Surrogate-model predictions

Calculations on the Nb-Ag pair (Nb_Ga–Ag_Ga) in 3C-GaP with surrogate HSE06 (remark: shallow levels aren't counted) yield an E(1+/0) - E_VBM of 0.33 eV.

Calculations on the K-Hf pair (K_Ga–Hf_Ga) in beta-Ga2O3 (space group #12) with ML-estimated HSE06 (remark: shallow levels aren't counted) yield an E(2+/1+) - E_VBM of 0.35 eV.

Calculations on the Sb-O pair (Sb_Si–O_N) in Si2N2O (space group #36) with surrogate HSE06 (remark: shallow levels aren't counted) yield an E(0/2-) - E_VBM of 5.09 eV.

With estimated HSE06, we obtain for the Li-As pair (Li_i–As_Hf) in monoclinic HfO2 (space group #14) a binding energy E_b for (As_Hf-Li_i)²⁺ formed from As_Hf¹⁺ + Li_i¹⁺ (energy cost of separating the pair) of 0.25 eV.

Calculations on the Na-Cl pair (Na_Ga–Cl_N) in alpha-GaN with surrogate HSE06 (remark: shallow levels aren't counted) yield an E(1+/0) - E_VBM of 0.4 eV.

With ML-predicted HSE06, we obtain for the Fe-Fe pair (Fe_i–Fe_Al) in w-AlN a binding energy E_b for (Fe_Al-Fe_i)¹⁻ formed from Fe_Al¹⁻ + Fe_i⁰ (energy cost of separating the pair) of 0.75 eV.

Calculations on the N-In pair (N_O–In_Hf) in HfZrO4 (space group #7) (alloy in an ordered configuration) with estimated HSE06 yield a binding energy E_b for neutral pair from neutral constituents (energy cost of separating the pair) of 1.7 eV.

With ML-HSE06, we obtain for an interstitial vanadium atom adjacent to a substitutional Pt atom in diamond cubic Si a binding energy E_b for (Pt_Si-vanadium_i)¹⁺ formed from Pt_Si⁰ + vanadium_i¹⁺ (energy cost of separating the pair) of 1.24 eV.

With ML-estimated HSE06, we obtain for Na on W's site next to Nb on W's site in 2H-WS2 (space group P63/mmc) a binding energy E_b for (Na_W-Nb_W)¹⁻ formed from Na_W¹⁻ + Nb_W¹⁻ + h⁺ (energy cost of separating the pair) of 0.23 eV.

With ML-estimated HSE06, we obtain for a vacancy of O next to interstitial Cu in alpha-quartz SiO2 (space group P3221) a binding energy E_b for Fermi energy at the conduction band edge (energy cost of separating the pair) of 0.86 eV.

Calculations on W_i migration in tetragonal SrTiO3 (q=+2) with ML-predicted r2SCAN yield a migration barrier of 1.92 eV.

Calculations on the Na-Mg pair (Na_B–Mg_B) in zinc-blende BN with estimated HSE06 yield a binding energy E_b for (Mg_B-Na_B)⁰ formed from Mg_B⁰ + Na_B⁰ (energy cost of separating the pair) of 1.82 eV.

With ML-predicted HSE06, we obtain for the La-In pair (La_Al–In_Al) in sapphire (Al2O3) a binding energy E_b for Fermi energy at the conduction band edge (energy cost of separating the pair) of 0.55 eV.

With surrogate HSE06, we obtain for the Cu-Ti pair (Cu_i–Ti_Ge) in hexagonal GeO2 a binding energy E_b for neutral pair from neutral constituents (energy cost of separating the pair) of 0.4 eV.

With ML-predicted r2SCAN, we obtain for Sn migration by the interstitial mechanism in GaSb (space group F-43m) (zinc-blende, charge +2) a migration barrier of 1.13 eV.

With estimated HSE06, we obtain for the H-Cl pair (H_i–Cl_i) in zinc-blende GaAs a binding energy E_b for (Cl_i-H_i)⁰ formed from Cl_i¹⁻ + H_i¹⁺ (energy cost of separating the pair) of 1.12 eV.

With ML-predicted HSE06, we obtain for Ge on Zr's site next to Si on Zr's site in monoclinic ZrO2 (space group P21/c) a binding energy E_b for neutral pair from neutral constituents (energy cost of separating the pair) of 0.61 eV.

With surrogate HSE06, we obtain for the Mo-F pair (Mo_Sc–F_O) in cubic Sc2O3 (space group #206) (remark: shallow levels aren't counted) an E(2-/3-) - E_VBM of 5.67 eV.

With surrogate HSE06, we obtain for the C-Al pair (C_i–Al_In) in cubic InP (space group #216) a binding energy E_b for (Al_In-C_i)²⁺ formed from Al_In⁰ + C_i²⁺ (energy cost of separating the pair) of 0.45 eV.

Calculations on a vacancy of O next to interstitial Cr in MgO (space group Fm-3m) with ML-predicted HSE06 yield a binding energy E_b for (V_O-Cr_i)⁰ formed from V_O⁰ + Cr_i⁰ (energy cost of separating the pair) of 1.2 eV.

Calculations on the Mn-As pair (Mn_i–As_Ge) in diamond-cubic Ge with surrogate HSE06 yield a binding energy E_b for Fermi energy at the conduction band edge (energy cost of separating the pair) of 0.3 eV.

Calculations on the Te-Ge pair (Te_O–Ge_Zn) in wurtzite ZnO (space group #186) with ML-predicted HSE06 yield a binding energy E_b for Fermi energy at the conduction band edge (energy cost of separating the pair) of 0.37 eV.

Calculations on the P-Al pair (P_Si–Al_C) in 4H-SiC with estimated HSE06 yield a binding energy E_b for Fermi energy at mid-gap (energy cost of separating the pair) of 1.36 eV.

With ML-estimated HSE06, we obtain for the Cu-Mg pair (Cu_i–Mg_C) in C (space group #227) a binding energy E_b for (Mg_C-Cu_i)¹⁺ formed from Mg_C⁰ + Cu_i¹⁺ (energy cost of separating the pair) of 2.8 eV.

Calculations on C on O's site next to Ca on Sn's site in rutile SnO2 (space group P42/mnm) with surrogate HSE06 (remark: shallow levels aren't counted) yield an E_CBM - E(4+/2+) of 1.26 eV.

With ML-predicted HSE06, we obtain for the In-Ge pair (In_La–Ge_La) in A-type La2O3 (remark: shallow levels aren't counted) an E(2+/1+) - E_VBM of 0.36 eV.

Calculations on the Mg-F pair (Mg_Zn–F_S) in zinc-blende ZnS with ML-predicted HSE06 yield a binding energy E_b for Fermi energy at mid-gap (energy cost of separating the pair) of 0.43 eV.

Calculations on Be on Ge's site next to a vacancy of Si in zinc-blende SiGe (space group F-43m) (an ordered alloy) with surrogate HSE06 yield a binding energy E_b for (Be_Ge-V_Si)¹⁻ formed from Be_Ge²⁻ + V_Si¹⁺ (energy cost of separating the pair) of 1.03 eV.

Calculations on Co_i migration in rhombohedral LiTaO3 (q=+1) with ML-predicted r2SCAN yield a migration barrier of 1.42 eV.

With ML-HSE06, we obtain for the In-In pair (In_Y–In_Y) in cubic Y2O3 a binding energy E_b for (In_Y-In_Y)²⁻ formed from In_Y²⁻ + In_Y⁰ (energy cost of separating the pair) of 0.23 eV.

With estimated HSE06, we obtain for the Cd-As pair (Cd_Zn–As_Se) in zinc-blende ZnSe (space group #216) a binding energy E_b for neutral pair from neutral constituents (energy cost of separating the pair) of 0.2 eV.

With estimated r2SCAN, we obtain for vacancy-mediated Mn diffusion on the Ti sublattice in hcp Ti a migration barrier of 0.71 eV.